Ni<sub>2</sub>PtSe<sub>4</sub> [R-3m] / ML-r²SCAN+D4 / E<sub>form</sub>: -0.35 eV per atom
YScAs2 [R-3m] / ML-DFT (r2SCAN) / bulk modulus: 85 GPa
Ba5SrMg6 [Immm] / ML-DFT (r2SCAN) / predicted energy gap: 0.00 eV
single-layer platinum disulfide supported on 1T-TaSe<sub>2</sub> / ML-r²SCAN+rVV10 with HSE06 band edges (remark: this method failed a lab check) / Schottky barrier Φ<sub>n</sub>: 0.77 eV
silicon/GaAs<sub>0.8125</sub>P<sub>0.1875</sub>, coherently strained to (001)-oriented Si<sub>0.1875</sub>Ge<sub>0.8125</sub> / ML-HSE06+SOC (remark: this method failed a lab check) / conduction-band edge of the second layer above that of the first layer: 0.76 eV
Al<sub>0.125</sub>Ga<sub>0.875</sub>P/Al<sub>0.875</sub>Ga<sub>0.125</sub>As<sub>0.0625</sub>P<sub>0.9375</sub>, coherently strained to (001)-oriented GaAs / ML-HSE06+SOC (remark: this method failed a lab check) / conduction-band edge of the second layer above that of the first layer: -0.24 eV
Ge<sub>20</sub>Sb<sub>12</sub>Si<sub>5</sub>Se<sub>40</sub>S<sub>23</sub> glass / ML-hybrid DFT (HSE06) (remark: a learned potential made the glass) / predicted band gap (tail states excluded): 2.44 eV
SbSe<sub>3</sub>V [Pnma] / ML-r²SCAN+rVV10 / bulk modulus: 38.4 GPa
single-layer antimony telluride supported on rhodium (110) / ML-r²SCAN+rVV10 with HSE06 band edges (remark: this method failed a lab check) / Schottky barrier Φ<sub>n</sub>: -0.08 eV
PSSc [P2<sub>1</sub>3], (210) face / ML-DFT (r2SCAN) / surface energy: 0.67 J/m2
Cs2Sr5Al6O15 [Cmcm] / ML-DFT (r2SCAN) / electron band mass: 0.45 mₑ
Al<sub>14</sub>Sb<sub>5</sub>Ge<sub>9</sub>Se<sub>72</sub> glass / ML-r²SCAN+rVV10 (remark: a learned potential made the glass) / energy of formation ΔE<sub>f</sub>: -0.33 eV per atom
Ir<sub>3</sub>ScW<sub>7</sub> [R-3c] / ML-DFT (r2SCAN) (remark: without LO-TO splitting) / maximum zone-center phonon frequency (no LO-TO splitting): 271 cm⁻¹
B2Te3 [R-3c], interstitial B / ML-hybrid DFT (HSE06) (remark: further charges may be stable) / (+1/0) CTL above the VBM: 0.60 eV
crystalline NbW/a-HfO<sub>2</sub> gate stack / ML-DFT (r2SCAN) (remark: a learned potential made the glass; this method failed a lab check) / effective work function: 3.86 eV
Se<sub>2</sub>TeY<sub>2</sub> [R-3m] / ML-r²SCAN+rVV10 / E<sub>form</sub>: -1.94 eV per atom